Estimates for ideal, clean interfaces

According to ML-r2SCAN+rVV10, SrMg<sub>2</sub>N<sub>2</sub>(10-11) on Li<sub>2</sub>O(111) has a work of separation of 0.6 J/m².
According to ML-r2SCAN+rVV10, cubic SiGe(110)/cubic Rb₂PtCl₆(110) has a work of separation of 0.7 J/m².
At the ML-r2SCAN+rVV10 level, Pt<sub>5</sub>Se<sub>4</sub>(001) on Ru<sub>7</sub>B<sub>3</sub>(11-20) shows a work of separation of 2.7 J/m².
At the ML-r2SCAN+rVV10 level, MoP(10-11) on cubic TaN(100) shows a work of separation of 3.3 J/m².
According to ML-r2SCAN+rVV10, Ti<sub>3</sub>AlC<sub>2</sub>(0001) on DyH<sub>2</sub>(111) has a work of separation of 2.4 J/m².
At the ML-r2SCAN+rVV10 level, Nb(110) on OsAl<sub>2</sub>(101) (remark: this method failed a lab check: work of separation) shows a work of separation of 4 J/m².
According to ML-r2SCAN+rVV10, LaPd<sub>3</sub>(111) on Ti<sub>3</sub>InN(100) has a work of separation of 2.6 J/m².
According to ML-r2SCAN+rVV10, Os(0001) on RuAl<sub>2</sub>(001) (remark: this method failed a lab check: work of separation) has a work of separation of 4.9 J/m².
At the ML-r2SCAN+rVV10 level, I4/mmm VNi3(001) on P63/m Nb3S4(11-20) shows a work of separation of 2.2 J/m².
At the ML-r2SCAN+rVV10 level, NiSi<sub>3</sub>P<sub>4</sub>(102) on tetragonal HfO<sub>2</sub>(100) shows a work of separation of 1.7 J/m².
At the ML-r2SCAN+rVV10 level, P63/mmc Ru(10-11) on I4/mmm Ba4As2O(101) (remark: this method failed a lab check: work of separation) shows a work of separation of 1.9 J/m².
According to ML-r2SCAN+rVV10, FeRh(100) on SrSnO<sub>3</sub>(010) (remark: this method failed a lab check: work of separation) has a work of separation of 3.3 J/m².
According to ML-r2SCAN+rVV10, HfC(100) on SrNb<sub>4</sub>O<sub>6</sub>(001) has a work of separation of 1.2 J/m².
At the ML-r2SCAN+rVV10 level, TaB(001) on CuGaTe<sub>2</sub>(103) (remark: this method failed a lab check: work of separation) shows a work of separation of 2.2 J/m².
According to ML-r2SCAN+rVV10, Fddd TiSi2(010) on Pm-3m HoRh(110) has a work of separation of 3 J/m².
According to ML-r2SCAN+rVV10, NiSi<sub>2</sub>(111) on MoP<sub>2</sub>(010) has a work of separation of 1.6 J/m².
At the ML-r2SCAN+rVV10 level, PdAs<sub>2</sub>(111) on Sb(01-15) shows a work of separation of 1.3 J/m².
At the ML-r2SCAN+rVV10 level, ZrC(100) on Re(0001) shows a work of separation of 3.6 J/m².
At the ML-r2SCAN+rVV10 level, Au(111) on Nb(111) shows a work of separation of 4 J/m².
According to ML-r2SCAN+rVV10, I4/mcm Ta5Ge3(110) on Pm-3m CsAu(110) (remark: this method failed a lab check: work of separation) has a work of separation of 1.4 J/m².
At the ML-r2SCAN+rVV10 level, P42/mnm IrO2(110) on Immm Na2PtO2(010) (remark: this method failed a lab check: work of separation) shows a work of separation of 1.6 J/m².
At the ML-r2SCAN+rVV10 level, CrB<sub>4</sub>(100) on Rh(111) shows a work of separation of 5.1 J/m².
According to ML-r2SCAN+rVV10, ZrRh<sub>3</sub>(100) on KNbO<sub>3</sub>(010) (remark: this method failed a lab check: work of separation) has a work of separation of 1.6 J/m².
At the ML-r2SCAN+rVV10 level, LuRh<sub>2</sub>(100) on VN(100) shows a work of separation of 2.4 J/m².
At the ML-r2SCAN+rVV10 level, I4/mcm Ir3Si(110) on F-43m ZnSe(110) (remark: this method failed a lab check: work of separation) shows a work of separation of 2.2 J/m².
According to ML-r2SCAN+rVV10, P-3m1 CaCd2P2(10-11) on Ima2 Sr2In2O5(100) has a work of separation of 1.3 J/m².
According to ML-r2SCAN+rVV10, P63/mmc Er(0001) on F-43m BeSe(110) (remark: this method failed a lab check: work of separation) has a work of separation of 1.6 J/m².
According to ML-r2SCAN+rVV10, ε-TaN-structured TaN(11−20) with a Ba(110) overlayer (remark: this method has passed no lab check, and failed one on pairs that react) has a work of separation of 2 J/m².
According to ML-r2SCAN+rVV10, Ni<sub>3</sub>N(0001) on MgPd(111) has a work of separation of 3.4 J/m².
According to ML-r2SCAN+rVV10, Mo<sub>3</sub>Ge(100) on Sr<sub>3</sub>Ti<sub>2</sub>O<sub>7</sub>(001) (remark: this method failed a lab check: work of separation) has a work of separation of 1.5 J/m².
According to ML-r2SCAN+rVV10, TiSe(10-10) on TiB<sub>2</sub>(10-12) has a work of separation of 2.3 J/m².
At the ML-r2SCAN+rVV10 level, P63/mmc K3Sb(0001) on I4/mcm BaTe2(101) shows a work of separation of 0.8 J/m².